silver metavanadate (space group No. 57) (at 300 K) was studied in ML-r²SCAN, where its lattice thermal conductivity κ<sub>pure</sub> of isotopically pure material equals 1.37 W m-1 K-1.
Within ML-r2SCAN+rVV10, Pnma NiSi(111) on Pbam Bi2Al4O9(010) (remark: this method failed a lab check) is found to have a work of separation of 1.10 J/m^2.
Within ML-r2SCAN+rVV10 with HSE06 band edges, SrTl(110) [Pm-3m]/BaTe(100) [Fm-3m] (remark: this method failed a lab check) is found to have a Schottky barrier Φ<sub>n</sub> of 0.26 eV.
Within an ML model of a dielectric-dependent hybrid + SOC, KTaO<sub>3</sub>/SrGeO<sub>3</sub> on a (001) YInO<sub>3</sub> substrate (remark: this method failed a lab check) is found to have a conduction band lineup (SrGeO<sub>3</sub> measured from KTaO<sub>3</sub>) of -1.31 eV.
Cu3Se2 on Si(001), with segregated Cl was studied in ML-r2SCAN with HSE06 band edges (remark: this method failed a lab check), where its Schottky barrier Φ<sub>n</sub> equals 0.50 eV.
Within ML-r²SCAN, Ta<sub>16</sub>Bi<sub>7</sub>HC<sub>12</sub>N<sub>12</sub> (space group No. 6) is found to have a formation energy per atom of -0.65 eV/atom.
Within ML-r²SCAN, Be<sub>3</sub>O<sub>5</sub>Si (space group No. 2) is found to have a formation energy per atom of -2.95 eV/atom.
Within ML-r2SCAN with hybrid band edges, amorphous Si0.7Mg0.3O1.7 on monolayer WS2 (remark: a learned potential made the glass; this method failed a lab check) is found to have a conduction band offset (Si<sub>0.7</sub>Mg<sub>0.3</sub>O<sub>1.7</sub> minus WS<sub>2</sub>) of 2.51 eV.
Within ML-r2SCAN with HSE06 band edges, B on C's site in Al2CS (space group P-4m2) (in the growth that favours it most) (remark: further charges may be stable) is found to have a defect formation enthalpy with the Fermi energy at midgap of 1.80 eV.
AlAsO<sub>5</sub>Sr (space group No. 15) was studied in ML-r²SCAN, where its predicted band gap E<sub>g</sub> equals 3.57 eV.
Within ML-r²SCAN, Gd<sub>2</sub>NpS<sub>3</sub> (gadolinium neptunium sulfide) (space group No. 139) is found to have a bulk elastic modulus of 88 GPa.
In0.5625Al0.125Ga0.3125P/Si0.90625Sn0.09375 on GaAs(110) was studied in ML-HSE06 + SOC (remark: this method failed a lab check), where its valence band lineup (In<sub>0.5625</sub>Al<sub>0.125</sub>Ga<sub>0.3125</sub>P measured from Si<sub>0.90625</sub>Sn<sub>0.09375</sub>) equals -0.53 eV.
Within ML-PBEsol, the AsNa<sub>2</sub>O<sub>4</sub>Rb (001) surface (space group No. 121) is found to have an IP of 4.61 eV.
Within ML-r²SCAN, the (100) surface plane of Zr<sub>2</sub>TiO<sub>6</sub> (zirconium titanium oxide) (space group No. 13) (from the bulk band edges) is found to have an IP of 7.74 eV.
Within ML-r2SCAN+rVV10, Cs3Ba2UCd3Se8S (space group C2/m) is found to have a formation energy per atom of -1.49 eV/atom.
FeGa2F9 (space group C2) was studied in ML-r2SCAN+U (remark: without LO-TO splitting), where its top zone-centre optical mode equals 658 cm⁻¹.
a-HfO<sub>2</sub>-TeO<sub>2</sub>-Ta<sub>2</sub>O<sub>5</sub>-TiO<sub>2</sub> (molar ratio 51.1:31.9:6.4:10.6) was studied in ML-r2SCAN+rVV10 (remark: a learned potential made the glass), where its tensile modulus equals 92 GPa.
The (110) surface plane of V<sub>3</sub>MgC<sub>4</sub> (vanadium magnesium carbide) (space group No. 71) was studied in ML-r²SCAN, where its surface formation energy equals 1.35 J/m^2.
Within ML-r2SCAN+rVV10, the ZrSiTe/monolayer TiS<sub>3</sub> contact is found to have a work of adhesion W<sub>adh</sub> for rigid separation of 0.30 J/m^2.
the AgCsPo<sub>3</sub>Th (130) surface (space group No. 63) was studied in ML-r²SCAN, where its surface formation energy equals 0.27 J/m^2.
Na8SnSi6O18 (space group R-3m) was studied in ML-HSE06, where its predicted band gap E<sub>g</sub> equals 5.77 eV.
CoIr<sub>3</sub>Pd<sub>3</sub>RhTi<sub>16</sub> (space group No. 65) was studied in ML-HSE06, where its predicted band gap E<sub>g</sub> equals 0.00 eV.
Within ML-r2SCAN with HSE06's shift, amorphous TiO<sub>2</sub>-doped HfO<sub>2</sub> (13 mol% TiO<sub>2</sub>) (remark: a learned potential made the glass; this method failed a lab check) is found to have a predicted Tauc bandgap E<sub>g</sub> of 4.37 eV.
AlCrSb2O8 (space group P-1) was studied in ML-r2SCAN+U, where its bulk elastic modulus equals 219 GPa.